the Ta0.7Sr0.3O2.05/InGaAs2 interface was studied in ML-r²SCAN with hybrid band edges (remark: a learned potential made the glass; this method failed a lab check), where its conduction band offset (Ta0.7Sr0.3O2.05 relative to InGaAs2) equals 2.5 eV.

the Sc0.8Ho0.2O1.09N0.27/4H-SiC interface was studied in ML-r²SCAN with hybrid band edges (remark: a learned potential made the glass; this method failed a lab check; 4f levels left out), where its conduction band offset (Sc0.8Ho0.2O1.09N0.27 relative to 4H-SiC) equals 0.2 eV.

Within ML-r²SCAN with hybrid band edges, amorphous Hf0.8Si0.2O2 on Ge (remark: a learned potential made the glass; this method failed a lab check) is found to have a conduction band offset (Hf0.8Si0.2O2 relative to Ge) of 3.0 eV.

the SiP0.8O0.8/single-layer WSe2 interface was studied in ML-r²SCAN with hybrid band edges (remark: a learned potential made the glass; this method failed a lab check), where its conduction band offset (Si1O0.8P0.8 relative to WSe2) equals 0.8 eV.

the Hf0.3Ti0.7O2/Ga2AsP interface was studied in ML-r²SCAN with hybrid band edges (remark: a learned potential made the glass; this method failed a lab check), where its conduction band offset (Ti0.7Hf0.3O2 relative to Ga2AsP) equals 0.4 eV.

the Ca0.7Ga0.3O0.99N0.11/GaN interface was studied in ML-r²SCAN with hybrid band edges (remark: a learned potential made the glass; this method failed a lab check), where its conduction band offset (Ca0.7Ga0.3O0.99N0.11 relative to GaN) equals 0.8 eV.

the Si0.7Ca0.3O1.7/single-layer MoTe2 interface was studied in ML-r²SCAN with hybrid band edges (remark: a learned potential made the glass; this method failed a lab check), where its conduction band offset (Si0.7Ca0.3O1.7 relative to MoTe2) equals 2.4 eV.

Within ML-r²SCAN with hybrid band edges, the ZrN0.36O1.45/Ge interface (remark: a learned potential made the glass; this method failed a lab check) is found to have a conduction band offset (Zr1O1.45N0.36 relative to Ge) of 1.6 eV.

the BeAlO4/GaAs interface was studied in ML-r²SCAN with hybrid band edges (remark: a learned potential made the glass; this method failed a lab check), where its conduction band offset (BeAlO4 relative to GaAs) equals 2.9 eV.

Within ML-r²SCAN with hybrid band edges, the Ti0.8Er0.2O1.9/GaN interface (remark: a learned potential made the glass; this method failed a lab check; 4f levels left out) is found to have a conduction band offset (Ti0.8Er0.2O1.9 relative to GaN) of 0.7 eV.

the Y0.9Nb0.1O1.6/4H-SiC interface was studied in ML-r²SCAN with hybrid band edges (remark: a learned potential made the glass; this method failed a lab check), where its conduction band offset (Y0.9Nb0.1O1.6 relative to 4H-SiC) equals -0.1 eV.

Within ML-r²SCAN with hybrid band edges, the Al0.8La0.2S0.91N0.39/GaN interface (remark: a learned potential made the glass; this method failed a lab check) is found to have a conduction band offset (Al0.8La0.2S0.91N0.39 relative to GaN) of 1.6 eV.

Within ML-r²SCAN with hybrid band edges, the La0.7Si0.3O1.65/Ge interface (remark: a learned potential made the glass; this method failed a lab check) is found to have a conduction band offset (La0.7Si0.3O1.65 relative to Ge) of 3.2 eV.

the Si0.8Al0.2O1.38N0.35/GaN interface was studied in ML-r²SCAN with hybrid band edges (remark: a learned potential made the glass; this method failed a lab check), where its conduction band offset (Si0.8Al0.2O1.38N0.35 relative to GaN) equals 3.5 eV.

amorphous Hf0.8Y0.2O1.16N0.5 on GaN was studied in ML-r²SCAN with hybrid band edges (remark: a learned potential made the glass; this method failed a lab check), where its conduction band offset (Hf0.8Y0.2O1.16N0.5 relative to GaN) equals 1.1 eV.

the Y2O3/InGaSb2 interface was studied in ML-r²SCAN with hybrid band edges (remark: a learned potential made the glass; this method failed a lab check), where its conduction band offset (Y2O3 relative to InGaSb2) equals 2.6 eV.

Within ML-r²SCAN with hybrid band edges, the Si0.8N0.2O2.1/4H-SiC interface (remark: a learned potential made the glass; this method failed a lab check) is found to have a conduction band offset (Si0.8N0.2O2.1 relative to 4H-SiC) of 2.9 eV.

the Er0.6Hf0.4O1.7/4H-SiC interface was studied in ML-r²SCAN with hybrid band edges (remark: a learned potential made the glass; this method failed a lab check; 4f levels left out), where its conduction band offset (Er0.6Hf0.4O1.7 relative to 4H-SiC) equals 0.4 eV.

Within ML-r²SCAN with hybrid band edges, amorphous Nd0.8Ba0.2O1.4 on GaN (remark: a learned potential made the glass; this method failed a lab check; 4f levels left out) is found to have a conduction band offset (Nd0.8Ba0.2O1.4 relative to GaN) of 1.3 eV.

Within ML-r²SCAN with hybrid band edges, the B0.7Ta0.3O1.8/single-layer MoTe2 interface (remark: a learned potential made the glass; this method failed a lab check) is found to have a conduction band offset (B0.7Ta0.3O1.8 relative to MoTe2) of 1.0 eV.

Within ML-r²SCAN with hybrid band edges, the Ca2Sc2O5/single-layer WSe2 interface (remark: a learned potential made the glass; this method failed a lab check) is found to have a conduction band offset (Ca2Sc2O5 relative to WSe2) of 2.7 eV.

the Ga0.9Sc0.1O1.5/4H-SiC interface was studied in ML-r²SCAN with hybrid band edges (remark: a learned potential made the glass; this method failed a lab check), where its conduction band offset (Ga0.9Sc0.1O1.5 relative to 4H-SiC) equals -0.8 eV.

Within ML-r²SCAN with hybrid band edges, the Ti0.5Y0.5O1.27N0.32/InGaAs2 interface (remark: a learned potential made the glass; this method failed a lab check) is found to have a conduction band offset (Ti0.5Y0.5O1.27N0.32 relative to InGaAs2) of 1.8 eV.

Within ML-r²SCAN with hybrid band edges, the Nb0.9Si0.1Se2.45/AlGaAs2 interface (remark: a learned potential made the glass; this method failed a lab check) is found to have a conduction band offset (Nb0.9Si0.1Se2.45 relative to AlGaAs2) of 0.6 eV.

Within ML-r²SCAN with hybrid band edges, the Y0.8N0.2O1.7/GaN interface (remark: a learned potential made the glass; this method failed a lab check) is found to have a conduction band offset (Y0.8N0.2O1.7 relative to GaN) of 1.4 eV.

the Hf0.9Lu0.1O1.95/SiGe interface was studied in ML-r²SCAN with hybrid band edges (remark: a learned potential made the glass; this method failed a lab check), where its conduction band offset (Hf0.9Lu0.1O1.95 relative to SiGe) equals 2.1 eV.

the La0.6P0.4O1.9/single-layer MoS2 interface was studied in ML-r²SCAN with hybrid band edges (remark: a learned potential made the glass; this method failed a lab check), where its conduction band offset (La0.6P0.4O1.9 relative to MoS2) equals 3.8 eV.

Within ML-r²SCAN with hybrid band edges, amorphous Dy0.8Nd0.2O1.29N0.14 on 4H-SiC (remark: a learned potential made the glass; this method failed a lab check; 4f levels left out) is found to have a conduction band offset (Dy0.8Nd0.2O1.29N0.14 relative to 4H-SiC) of -0.1 eV.

the Si0.6B0.4O1.8/single-layer WSe2 interface was studied in ML-r²SCAN with hybrid band edges (remark: a learned potential made the glass; this method failed a lab check), where its conduction band offset (Si0.6B0.4O1.8 relative to WSe2) equals 2.7 eV.

Within ML-r²SCAN with hybrid band edges, amorphous Si0.8B0.2O1.9 on monolayer MoTe2 (remark: a learned potential made the glass; this method failed a lab check) is found to have a conduction band offset (Si0.8B0.2O1.9 relative to MoTe2) of 2.6 eV.

the P0.6Zr0.4O2.3/GaN interface was studied in ML-r²SCAN with hybrid band edges (remark: a learned potential made the glass; this method failed a lab check), where its conduction band offset (P0.6Zr0.4O2.3 relative to GaN) equals 3.2 eV.

Within ML-r²SCAN with hybrid band edges, amorphous Zr0.7Ti0.3O1.22As0.52 on monolayer WSe2 (remark: a learned potential made the glass; this method failed a lab check) is found to have a conduction band offset (Zr0.7Ti0.3O1.22As0.52 relative to WSe2) of 0.6 eV.